Estimated by a model fitted to DFT

the Im-3m V(110)/I4/mmm ZrH2(101) interface was studied in ML-predicted r2SCAN+rVV10, where its ideal work of separation equals 3.38 J m⁻². the P6_3/mmc Ti2AlC(0001)/R-3m KPrS2(10-14) interface was studied in ML-predicted r2SCAN+rVV10 (remark: this method failed a lab check: work of separation), where its ideal work of separation equals 1.54 J m⁻². the R3c BiFeO3(11-20)/Fm-3m ThO2(110) interface was studied in ML-predicted r2SCAN+rVV10, where its ideal work of separation equals 1.67 J m⁻². the Im-3m K(100)/Pm-3m ThRh3(100) interface was studied in ML-predicted r2SCAN+rVV10, where its ideal work of separation equals 1.5 J m⁻². Within ML-predicted r2SCAN+rVV10, the Fm-3m ZrB12(100)/I4/mmm In(110) interface is found to have an ideal work of separation of 2.02 J m⁻². R-3m As(0001) on Pna21 MgGeN2(100) was studied in ML-predicted r2SCAN+rVV10 (remark: this method failed a lab check: work of separation), where its ideal work of separation equals 0.91 J m⁻². Within ML-predicted r2SCAN+rVV10, Fm-3m GeTe(110) on R-3m CuAlO2(01-12) is found to have an ideal work of separation of 0.64 J m⁻². Within ML-predicted r2SCAN+rVV10, the Pm-3m Ni3Si(110)/Cmcm ZrSi2(021) interface is found to have an ideal work of separation of 4.3 J m⁻².